Properties predicted by machine learning for real and hypothetical materials (not calculations):

Compound	Functional	Remark	Estimated Tauc gap [eV]
non-crystalline Te₀.₅₇Al₀.₃₈Zr₀.₀₅O₁.₈₁	ML-r2SCAN with HSE06's shift	a learned potential made the glass; this method failed a lab check	3.86
amorphous W79Sr21 oxide	ML-r2SCAN with HSE06's shift	a learned potential made the glass; this method failed a lab check	4.27